Machine-learning estimates for possibly hypothetical materials:

Compound & Theory & Remark & Static dielectric constant \\
\hline
glassy Ti₀.₆₂La₀.₃₈O₁.₈₁ & ML-r²SCAN & a learned potential made the glass & 26.4 \\
glassy As–Sb (50 at.% As and 50 at.% Sb) & ML-r²SCAN & a learned potential made the glass & 30.3 \\
amorphous Si80B11Al9 oxynitride with 53% N & ML-r²SCAN & a learned potential made the glass & 6.37 \\
glassy hafnium aluminum oxynitride (Al/(Hf+Al) = 0.41, N/(N+O) = 0.45) & ML-r²SCAN & a learned potential made the glass & 18.3 \\
amorphous H41Si21N38 at 2.353 g/cm³ & ML-r²SCAN & a learned potential made the glass & 5.99 \\
glassy Ge₀.₁Si₀.₂₁Te₀.₆₉ & ML-r²SCAN & a learned potential made the glass & 14.5 \\
glassy Te₀.₆₈Al₀.₃₂O₁.₈₄ & ML-r²SCAN & a learned potential made the glass & 14.6 \\
glassy Ge₀.₄₃Sb₀.₀₇Te₀.₁₄Se₀.₃₆ & ML-r²SCAN & a learned potential made the glass & 24.7 \\